Estimates for ideal, clean interfaces

With ML-estimated r2SCAN+rVV10, we obtain for D019 Ti3Al (10-10) deposited on monoclinic NbTe2 (20-1) a work per unit area to separate the interface into two free surfaces of 1.91 J/m2. Calculations on Fm-3m Co2MnGe(110) on Cmcm ZrGe2(010) with ML-estimated r2SCAN+rVV10 yield a work per unit area to separate the interface into two free surfaces of 3.36 J/m2. Calculations on F-43m CuCl(110) on Pnnm CaBr2(110) with ML-estimated r2SCAN+rVV10 yield a work per unit area to separate the interface into two free surfaces of 0.23 J/m2. With ML-estimated r2SCAN+rVV10, we obtain for hexagonal close-packed Os (0001) deposited on B2 SmRh (100) a work per unit area to separate the interface into two free surfaces of 4.45 J/m2. With ML-estimated r2SCAN+rVV10, we obtain for hexagonal AlB2 (10-12) deposited on rhombohedral CsICl2 (10-11) (remark: this method failed a lab check: work of separation) a work per unit area to separate the interface into two free surfaces of 1.54 J/m2. Calculations on cubic NbO (100) deposited on tetragonal Ba2CaWO6 (001) with ML-estimated r2SCAN+rVV10 (remark: this method failed a lab check: work of separation) yield a work per unit area to separate the interface into two free surfaces of 3.91 J/m2. Calculations on Pm-3m Pd3Sn(100) on Pnma Cr3C(011) with ML-estimated r2SCAN+rVV10 yield a work per unit area to separate the interface into two free surfaces of 4.2 J/m2. Calculations on P63/mmc Dy(0001) on I4/mcm TiSb2(112) with ML-estimated r2SCAN+rVV10 yield a work per unit area to separate the interface into two free surfaces of 2.61 J/m2. With ML-estimated r2SCAN+rVV10, we obtain for B2 LiTl (110) deposited on pyrite-type PdAs2 (110) a work per unit area to separate the interface into two free surfaces of 1.44 J/m2. With ML-estimated r2SCAN+rVV10, we obtain for CsCl-type HoMg (100) deposited on orthorhombic Sc2Se3 (001) (remark: this method failed a lab check: work of separation) a work per unit area to separate the interface into two free surfaces of 1.95 J/m2. With ML-estimated r2SCAN+rVV10, we obtain for Fm-3m ScS(100) on Fddd TiSi2(111) a work per unit area to separate the interface into two free surfaces of 1.1 J/m2. Calculations on cubic HfC (100) deposited on face-centered cubic Pt (100) with ML-estimated r2SCAN+rVV10 yield a work per unit area to separate the interface into two free surfaces of 4.07 J/m2. With ML-estimated r2SCAN+rVV10, we obtain for cubic LaPt2 (100) deposited on orthorhombic CoB (110) a work per unit area to separate the interface into two free surfaces of 3.13 J/m2. With ML-estimated r2SCAN+rVV10, we obtain for C49 ZrSi2 (001) deposited on trigonal HfTe2 (0001) a work per unit area to separate the interface into two free surfaces of 0.59 J/m2. Calculations on Cmcm NbB(010) on Pnma SrCO3(101) with ML-estimated r2SCAN+rVV10 (remark: this method failed a lab check: work of separation) yield a work per unit area to separate the interface into two free surfaces of 0.89 J/m2. Calculations on P-3m1 MgBr2(0001) on Cmc21 Ag2GeS3(010) with ML-estimated r2SCAN+rVV10 yield a work per unit area to separate the interface into two free surfaces of 0.22 J/m2.